Surrogate-model predictions

ML-predicted r2SCAN+rVV10 gives Fd-3m MgAl2O4(110) on Pm-3m CsPbBr3(110) a work of separation of 0.66 J/m².